| Compound | Symmetry | Functional | Valence-band separation E_v1 − E_v2 within the VBM spin channel [eV] |
|---|---|---|---|
| K2O5PuRb | Immm, no. 71 | ML-r2SCAN+U+rVV10 | 0.038 |
| ordered Ba0.5Ca1.5Ir3PbF12 | C2/c, no. 15 | ML-r2SCAN+U | 0.003 |
| As5Ca6Fe | P63/mcm, no. 193 | ML-DFT-r2SCAN | 0.010 |
| AgCdCl6Cr | P312, no. 149 | ML-r2SCAN+U+rVV10 | 0.018 |
| Ba3MnTa2O9 | P-3m1 | ML-r2SCAN+U | 0.014 |
| CoO9P2SrV | Pnma, no. 62 | ML-r2SCAN+U | 0.001 |
| MnO3Zn | P-1, no. 2 | ML-r2SCAN+U | 0.089 |
| InMn3O16P4 | Pm, no. 6 | ML-r2SCAN+U | 0.308 |
| Ba8EuH8NO9 | P-1, no. 2 | ML-r2SCAN+rVV10 | 0.009 |
| Ca4MoNiO8 | C2/m, no. 12 | ML-r2SCAN+U | 0.076 |
| Ca2EuO8P2 | R-3m, no. 166 | ML-DFT-r2SCAN | 0.004 |
| NaBa3RuO6 | R-3c | ML-DFT-r2SCAN | 0.001 |